Estimates from a network trained on simulations (not calculations)

With ML-r2SCAN+rVV10, we obtain for the Nb₂PdSe₆ bilayer (remark: this method failed a lab check) a separation energy per unit area of 0.35 J m⁻².
Calculations on the SiP bilayer with ML-r2SCAN+rVV10 (remark: this method failed a lab check) yield a separation energy per unit area of 0.25 J m⁻².
Calculations on P bilayer (group 64) with ML-r2SCAN+rVV10 (remark: this method failed a lab check) yield a separation energy per unit area of 0.37 J m⁻².
Calculations on bilayer Au2S with ML-r2SCAN+rVV10 (remark: this method failed a lab check) yield a separation energy per unit area of 0.36 J m⁻².
Calculations on the RhBr₃ bilayer with ML-r2SCAN+rVV10 (remark: this method failed a lab check) yield a separation energy per unit area of 0.23 J m⁻².
Calculations on the TiTeSe bilayer with ML-r2SCAN+rVV10 (remark: this method failed a lab check) yield a separation energy per unit area of 0.33 J m⁻².
Calculations on the SrBi₂O₄ bilayer with ML-r2SCAN+rVV10 (remark: this method failed a lab check) yield a separation energy per unit area of 0.35 J m⁻².
Calculations on the NbReTe₄ bilayer with ML-r2SCAN+rVV10 (remark: this method failed a lab check) yield a separation energy per unit area of 0.35 J m⁻².